Estimates for ideal, clean interfaces

Calculations on Pa-3 SrN2O6(110) on F-43m ZnS(110) with ML-r2SCAN+rVV10 yield a work per unit area to separate the interface into two free surfaces of 0.34 J/m2.

With ML-r2SCAN+rVV10, we obtain for Fm-3m HgPo(100) on I-4 ZnIn2Te4(100) (remark: this method failed a lab check: work of separation) a work per unit area to separate the interface into two free surfaces of 0.32 J/m2.